Machine-learning estimates, not calculations

We ran ML-r2SCAN+rVV10 on SrRuO3(010) [Pnma] on top of IrGe(011) [Pnma] and found that its work of interfacial separation is 1.77 J/m².
When Fe3O4(111) [Fd-3m] on top of Cs2PtC2(10-10) [P-3m1] is calculated with ML-r2SCAN+rVV10 (remark: this method failed a lab check: work of separation), the work of interfacial separation is 0.93 J/m².
We ran ML-r2SCAN+rVV10 on the Al-terminated 312 MAX-structured Ti3AlC2(0001)/Ce(111) interface (remark: this method has passed no lab check, and failed one on pairs that react) and found that its work of separation (WoS) is 2.69 J/m².
When Cr3C2(100) [Pnma] on top of Sc2C(0001) [P-3m1] is calculated with ML-r2SCAN+rVV10, the work of interfacial separation is 3.48 J/m².
When MoB(001) [I41/amd] on top of MgAl2C2(10-11) [P-3m1] is calculated with ML-r2SCAN+rVV10 (remark: this method failed a lab check: work of separation), the work of interfacial separation is 1.54 J/m².
When Hf(0001) [P63/mmc] on top of ZrSi(111) [Cmcm] is calculated with ML-r2SCAN+rVV10, the work of interfacial separation is 3.29 J/m².
When NbN(10-10) [P-6m2] on top of Ca(111) [Fm-3m] is calculated with ML-r2SCAN+rVV10, the work of interfacial separation is 2.4 J/m².
When Ni5Ge3(100) [C2] on top of Co(0001) [P63/mmc] is calculated with ML-r2SCAN+rVV10, the work of interfacial separation is 3.67 J/m².